Surrogate-model predictions

Task: estimate the ML-r²SCAN+rVV10 result for Fm-3m Al(100) on Fd-3m SrPd2(100).
Answer: W_sep 3.16 J/m^2

Q: What does ML-r²SCAN+rVV10 give for Ag(001)/MgF2(101) (rutile type) (remark: this method failed a lab check: a work of adhesion's change between two substrates)?
A: The W_sep is 0.45 J/m^2.

Task: estimate the ML-r²SCAN+rVV10 result for Li(110)/ZrC(110) (rock salt type) (remark: this method has passed no lab check, and failed one on pairs that react).
Answer: W_sep 2.35 J/m^2

Q: What does ML-r²SCAN+rVV10 give for R-3 La4Ti3O12(01-12) on P63/mmc LiO(0001)?
A: The W_sep is 1.5 J/m^2.

Task: estimate the ML-r²SCAN+rVV10 result for the YB2(10-11) (P6/mmm)/Rb2S(111) (Fm-3m) interface (remark: this method failed a lab check: work of separation).
Answer: W_sep 0.67 J/m^2

Q: What does ML-r²SCAN+rVV10 give for Pbam Ca2SnO4(010) on R-3c InF3(01-12)?
A: The W_sep is 1.67 J/m^2.

Task: estimate the ML-r²SCAN+rVV10 result for the CaTiO3(010) (Pnma)/AlGa3N4(010) (Cm) [wurtzite (11-20)] interface.
Answer: W_sep 2.57 J/m^2

Q: What does ML-r²SCAN+rVV10 give for the Ba3SnO(110) (Pm-3m)/YF3(010) (Pnma) interface (remark: this method failed a lab check: work of separation)?
A: The W_sep is 0.37 J/m^2.

Task: estimate the ML-r²SCAN+rVV10 result for Fm-3m LaH2(110) on Pnma LaLuO3(100) (remark: this method failed a lab check: work of separation).
Answer: W_sep 1.43 J/m^2

Task: estimate the ML-r²SCAN+rVV10 result for the CoGe(001) (C2/m)/AlInAs2(001) (P-4m2) [zincblende (100)] interface (remark: this method failed a lab check: work of separation).
Answer: W_sep 2.01 J/m^2

Q: What does ML-r²SCAN+rVV10 give for the Ca(110) (Fm-3m)/Sr2NBr(10-14) (R-3m) interface (remark: this method failed a lab check: work of separation)?
A: The W_sep is 0.83 J/m^2.

Task: estimate the ML-r²SCAN+rVV10 result for R-3 MgTiO3(0001) on R-3c InF3(0001).
Answer: W_sep 1.62 J/m^2

Q: What does ML-r²SCAN+rVV10 give for the LiTl(110) (Pm-3m)/GaSb(110) (F-43m) interface (remark: this method failed a lab check: work of separation)?
A: The W_sep is 0.97 J/m^2.

Task: estimate the ML-r²SCAN+rVV10 result for the TiAl(110) (P4/mmm)/Fe3O4(100) (Fd-3m) interface.
Answer: W_sep 3.39 J/m^2

Task: estimate the ML-r²SCAN+rVV10 result for the HfH2(101) (I4/mmm)/Mo2B(101) (I4/mcm) interface.
Answer: W_sep 3.5 J/m^2

Task: estimate the ML-r²SCAN+rVV10 result for the ScB2(0001) (P6/mmm)/BiTi8O7(010) (Cmmm) interface.
Answer: W_sep 3.67 J/m^2

Task: estimate the ML-r²SCAN+rVV10 result for the BN(0001) (P6_3/mmc)/ZnS(111)A (F-43m) interface.
Answer: W_sep 0.3 J/m^2

Task: estimate the ML-r²SCAN+rVV10 result for the Pa(101) (I4/mmm)/TiSi2(111) (Fddd) interface.
Answer: W_sep 3.65 J/m^2

Task: estimate the ML-r²SCAN+rVV10 result for the Ti2AlN(0001) (P6_3/mmc)/ZrMo2O8(20-1) (C2/c) interface (remark: this method failed a lab check: work of separation).
Answer: W_sep 4.52 J/m^2

Q: What does ML-r²SCAN+rVV10 give for P4/nmm ZrSiS(001) on Cmcm HfSi2(001)?
A: The W_sep is 1.19 J/m^2.

Task: estimate the ML-r²SCAN+rVV10 result for Tl(0001)/Ta-terminated TaN(10−11) (tungsten carbide structure) (remark: this method has passed no lab check, and failed one on pairs that react).
Answer: W_sep 2.11 J/m^2

Task: estimate the ML-r²SCAN+rVV10 result for Pmmn CuTe(001) on C2/m Ti8Se3(001).
Answer: W_sep 1.55 J/m^2

Q: What does ML-r²SCAN+rVV10 give for the Zr3AlN(021) (Cmcm)/CsCl(110) (Pm-3m) interface (remark: this method failed a lab check: work of separation)?
A: The W_sep is 0.69 J/m^2.

Task: estimate the ML-r²SCAN+rVV10 result for R-3m PtCoO2(01-12) on P-3m1 NiTe2(0001).
Answer: W_sep 1.05 J/m^2